Surrogate-model predictions

ML-estimated r2SCAN+rVV10 gives Ru(0001) [P6₃/mmc] grown on ScPd₃(111) [Pm-3m] a W_sep of 4 J m-2.
ML-estimated r2SCAN+rVV10 predicts that Im-3m Mo(100) on Pnnm CuSe2(101) has a W_sep of 4.62 J m-2.
ML-estimated r2SCAN+rVV10 gives CoPt(101) [P4/mmm] grown on YN(100) [Fm-3m] (remark: this method failed a lab check: work of separation) a W_sep of 1.61 J m-2.
ML-estimated r2SCAN+rVV10 gives Cd(0001) on YB6(111) (calcium hexaboride structure) (remark: this method has passed no lab check, and failed one on pairs that react) a W_sep of 0.9 J m-2.
ML-estimated r2SCAN+rVV10 gives Os(10-11) [P6₃/mmc] grown on CuS(0001) [P6₃/mmc] a W_sep of 2.93 J m-2.
ML-estimated r2SCAN+rVV10 gives Fm-3m Ni(100) on C2/c VS4(010) (remark: this method failed a lab check: work of separation) a W_sep of 2.31 J m-2.
ML-estimated r2SCAN+rVV10 gives I4/mmm TiH2(101) on Fm-3m LiBr(110) (remark: this method failed a lab check: work of separation) a W_sep of 0.32 J m-2.
ML-estimated r2SCAN+rVV10 gives SiSe₂(110) [Ibam] grown on TiPtGe(110) [F-43m] a W_sep of 0.87 J m-2.
ML-estimated r2SCAN+rVV10 gives Nb₃Te(110) [Pm-3n] grown on NbN(10-10) [P-6m2] a W_sep of 3.71 J m-2.
ML-estimated r2SCAN+rVV10 predicts that KAuO₂(010) [Pmmm] grown on LiF(100) [Fm-3m] has a W_sep of 0.2 J m-2.
ML-estimated r2SCAN+rVV10 gives Sr₃SnO(110) [Pm-3m] grown on Fe₃Al₂Si₄(010) [Cmcm] a W_sep of 1.39 J m-2.
ML-estimated r2SCAN+rVV10 gives InP(110) [F-43m] grown on CdTe(110) [F-43m] a W_sep of 0.51 J m-2.
ML-estimated r2SCAN+rVV10 predicts that ZrTe₃(001) [P2₁/m] grown on TiW(100) [Fd-3m] [bcc (100)] has a W_sep of 2.33 J m-2.
ML-estimated r2SCAN+rVV10 predicts that TmTl(100) [Pm-3m] grown on ScNiSb(100) [F-43m] (remark: this method failed a lab check: work of separation) has a W_sep of 2.44 J m-2.
ML-estimated r2SCAN+rVV10 gives P6/mmm YSi2(11-20) on Ibam Ba2ZnBi2(110) (remark: this method failed a lab check: work of separation) a W_sep of 0.69 J m-2.
ML-estimated r2SCAN+rVV10 gives Co₂B(211) [I4/mcm] grown on DyH₂(111) [Fm-3m] a W_sep of 2.65 J m-2.
ML-estimated r2SCAN+rVV10 gives WN(0001) [P-6m2] grown on LiC(101) [Immm] (remark: this method failed a lab check: work of separation) a W_sep of 2.67 J m-2.
ML-estimated r2SCAN+rVV10 gives P-31m Ta2N(0001) on P63/mmc Mg(0001) a W_sep of 3.11 J m-2.
ML-estimated r2SCAN+rVV10 gives C(0001) [P6₃/mmc] grown on AuZn(110) [Pm-3m] a W_sep of 0.43 J m-2.
ML-estimated r2SCAN+rVV10 gives Fm-3m Al(110) on R-3m TlSbTe2(11-20) (remark: this method failed a lab check: work of separation) a W_sep of 0.71 J m-2.
ML-estimated r2SCAN+rVV10 predicts that YPO₄(110) [I4₁/amd] grown on ScAl₃N₄(010) [Cm] [wurtzite (11-20)] has a W_sep of 0.98 J m-2.
ML-estimated r2SCAN+rVV10 gives Pd(110) [Fm-3m] grown on WN(10-12) [P-6m2] a W_sep of 4.71 J m-2.
ML-estimated r2SCAN+rVV10 predicts that PaAs₂(001) [P4/nmm] grown on LuRh₂(100) [Fd-3m] has a W_sep of 2.82 J m-2.
ML-estimated r2SCAN+rVV10 gives Zr₃O(0001) [R-3c] grown on Re(0001) [P6₃/mmc] a W_sep of 5.02 J m-2.